1. Au(111) on NaCl(110) (rock salt structure): ML-r²SCAN+rVV10 equilibrium interface separation d_eq 2.85 Å
2. Rh(111) on RuSi(110) (caesium chloride structure): ML-r²SCAN+rVV10 equilibrium interface separation d_eq 2.04 Å
3. Al-terminated Ta2AlC(0001) (211 MAX type)/TiAl(101) interface: ML-r²SCAN+rVV10 equilibrium interface separation d_eq 2.36 Å
4. In2O3(110) (bixbyite structure)/K(110) interface: ML-r²SCAN+rVV10 equilibrium interface separation d_eq 1.77 Å
5. KCl(110) (rock salt type)/W(110) interface: ML-r²SCAN+rVV10 equilibrium interface separation d_eq 2.55 Å
6. MgF2(101) (rutile type)/In(101) interface: ML-r²SCAN+rVV10 equilibrium interface separation d_eq 2.76 Å
7. LaPO4(001) (monazite type)/Ag(001) interface: ML-r²SCAN+rVV10 equilibrium interface separation d_eq 2.03 Å
8. Os(0001) on TiO2(101) (rutile structure): ML-r²SCAN+rVV10 equilibrium interface separation d_eq 1.85 Å
9. ZrC(110) (rock salt type)/Re(0001) interface: ML-r²SCAN+rVV10 equilibrium interface separation d_eq 1.60 Å
10. WO3(010) (monoclinic tungsten trioxide type)/CoAl(110) interface: ML-r²SCAN+rVV10 equilibrium interface separation d_eq 1.21 Å
11. HfN(001) (rock salt type)/TiAl(101) interface: ML-r²SCAN+rVV10 equilibrium interface separation d_eq 2.35 Å
12. Mo-terminated Mo3Si(001) (A15 type)/Al3Sc(111) interface: ML-r²SCAN+rVV10 equilibrium interface separation d_eq 1.88 Å